Values estimated by a neural network for materials that may not exist

We ran ML-r2SCAN with HSE06's shift on glassy Sn0.7In0.16W0.14O2.06 (remark: a learned potential made the glass; this method failed a lab check) and found that its estimated Tauc gap is 3.00 eV.
When glassy Sb0.49Ge0.44Si0.07 is calculated with ML-r2SCAN with HSE06's shift (remark: a learned potential made the glass; this method failed a lab check), the estimated Tauc gap is 0.27 eV.
We ran ML-r2SCAN with HSE06's shift on amorphous Al46Si30Fe12Sn12 oxynitride with 50% N (remark: a learned potential made the glass; this method failed a lab check) and found that its estimated Tauc gap is 3.59 eV.
When glassy S0.57W0.43 is calculated with ML-r2SCAN with HSE06's shift (remark: a learned potential made the glass; this method failed a lab check), the estimated Tauc gap is 2.40 eV.